Rough figures, taken from calculations and perturbed at random

{"formula": "monoclinic HfO2", "sg": "P21/c", "case": "La on Hf's site next to a vacancy of O", "xc": "approximate HSE06", "ε(+2/+1) referenced to the valence band edge [eV]": 0.66}
{"formula": "wurtzite AlN", "case": "hafnium replacing an aluminum atom paired with oxygen substituting for nitrogen", "xc": "approximate HSE06", "binding energy of the pair in charge state +1 [eV]": 0.79}
{"formula": "hexagonal La2O3", "case": "N in place of one O atom", "xc": "approximate HSE06", "ε(0/-1) referenced to the valence band edge [eV]": 2.08}
{"formula": "rutile SnO2", "case": "V_Sn-H_i pair", "xc": "approximate HSE06", "remark": "the host may rearrange around v_Sn–H_i(0); v_Sn–H_i can rearrange into a lower defect; v_Sn(0) can rearrange into a lower defect; the host may rearrange around v_Sn(0); v_Sn can rearrange into a lower defect", "binding energy (positive if they attract) (between neutral defects) [eV]": 3.27}
{"formula": "theta-Al2O3", "case": "one F atom in place of a host O atom immediately neighbouring the F-on-O substitution", "xc": "approximate HSE06", "binding energy (positive if they attract) (between neutral defects) [eV]": 1.71}
{"formula": "α-quartz SiO2", "case": "interstitial F paired with the Ge_Si substitutional defect at nearest-neighbour distance", "xc": "approximate HSE06", "remark": "Ge_Si–F_i can rearrange into a lower defect", "0/-1 thermodynamic level (from VBM) [eV]": 2.18}
{"formula": "zinc-blende GaAs", "case": "1NN complex of Zn on the Ga sublattice with substitutional Te on the As site", "xc": "approximate HSE06", "binding energy for all-neutral constituents [eV]": 1.99}
{"formula": "Si2N2O", "sg": "Cmc21", "case": "vacancy of O next to a vacancy of Si", "xc": "approximate HSE06", "energy of the 0/-1 transition above the valence band top [eV]": 2.56}
{"formula": "β-Ga2O3", "case": "S_O substitution beside F replacing an O atom", "xc": "approximate HSE06", "neutral complex dissociation energy [eV]": -0.09}
{"formula": "4H-SiC", "case": "Cl_C-Ga_Si pair", "xc": "approximate HSE06", "defect-pair binding energy for Cl_C(-1) + Ga_Si(-1) → Cl_C–Ga_Si(-2) [eV]": 0.52}
{"formula": "baddeleyite (ZrO2)", "case": "nearest-neighbour configuration of the F_i defect and Ge substituting for Zr", "xc": "approximate HSE06", "remark": "Ge_Zr–F_i can rearrange into a lower defect", "0/-1 thermodynamic level (from VBM) [eV]": 1.98}
{"formula": "Hf0.5Zr0.5O2 in hafnia's polar orthorhombic form, with Hf and Zr in alternate (001) planes", "case": "nearest-neighbour configuration of W substituting for Hf and a single Zr vacancy", "xc": "approximate HSE06", "remark": "v_Zr can rearrange into a lower defect; a level of W_Hf–v_Zr may be missing", "binding energy (positive if they attract) (W_Hf(+1) + v_Zr(-4) → W_Hf–v_Zr(-3)) [eV]": 1.53}
{"formula": "InGaZnO4", "sg": "P2/m", "case": "Zn_Ga substitution paired with an extra, interstitial H atom, an ordered alloy", "xc": "approximate HSE06", "fixed-charge binding energy for Zn_Ga(-1) + H_i(+1) → Zn_Ga–H_i(0) [eV]": 1}
{"formula": "zircon-type ZrSiO4", "case": "Al on Si's site next to interstitial H", "xc": "approximate HSE06", "E_B (neutral) [eV]": 6.09}
{"formula": "rhombohedral perovskite LaAlO3", "case": "nearest-neighbour configuration of N on the O sublattice and substitutional N on the O site", "xc": "approximate HSE06", "thermodynamic charge transition level (0/-2) from the valence band [eV]": 2.38}
{"formula": "SiGe", "sg": "F-43m", "case": "0 state of diffusing Ar interstitials, ordered zinc-blende", "xc": "approximate r2SCAN", "long-range migration barrier (in all three dimensions) [eV]": 0.78}
{"formula": "HfSiO4", "sg": "I41/amd", "case": "P on Si's site", "xc": "approximate HSE06", "remark": "some electrons of P_Si(-3) may be the host's own", "-1/-3 ionization level above the VBM [eV]": 5.67}
{"formula": "CdTe", "sg": "F-43m", "case": "interstitial Li atom with charge +1, zinc-blende", "xc": "approximate HSE06", "migration energy (in all three dimensions) [eV]": 0.06}
{"formula": "bulk 2H-WS2", "case": "+2 state of Sn(i)", "xc": "approximate HSE06", "remark": "r2SCAN's barrier changed by -0.31 eV from the smaller supercell to the larger, so it may not be converged in the cell's size", "migration enthalpy (within the (0 0 1) plane) [eV]": 1.79}
{"formula": "diamond", "case": "Mg on C's site next to S on C's site", "xc": "approximate HSE06", "0/-2 thermodynamic level (from VBM) [eV]": 5.22}
{"formula": "diamond cubic Si", "sg": "Fd-3m", "case": "first-neighbour pair formed by substitutional Al on the Si site and Se on the Si sublattice", "xc": "approximate HSE06", "ε(+1/0) − E_V [eV]": 1.18}
{"formula": "wurtzite GaN", "case": "substitutional Fe on the Ga sublattice paired with a S_N substitution", "xc": "approximate HSE06", "equilibrium binding energy at the valence band's top [eV]": 0.3}
{"formula": "wurtzite BeO", "sg": "P63mc", "case": "boron in place of one beryllium atom next to a F_O substitution", "xc": "approximate HSE06", "remark": "B_Be–F_O(-3) can rearrange into a lower defect; B_Be–F_O(-4) can rearrange into a lower defect; B_Be–F_O(-4) may not be converged; B_Be–F_O can rearrange into a lower defect", "position of the -3/-4 level above the VBM [eV]": 8.61}
{"formula": "cubic GaP", "case": "substitutional Mg on the Ga sublattice next to Te at a P site", "xc": "approximate HSE06", "binding energy (positive if they attract) (between neutral defects) [eV]": 2.3}
{"formula": "cubic BN", "case": "S on N's site next to interstitial H", "xc": "approximate HSE06", "Fermi-level-dependent binding energy at mid-gap [eV]": -0.9}
{"formula": "cubic Sc2O3", "sg": "Ia-3", "case": "Sc monovacancy next to Al substituting for Sc", "xc": "approximate HSE06", "binding energy of the neutral pair [eV]": 0.39}
{"formula": "TiC", "sg": "Fm-3m", "case": "mobile interstitial N, rock-salt", "xc": "approximate r2SCAN", "diffusion barrier (in all three dimensions) [eV]": 3.31}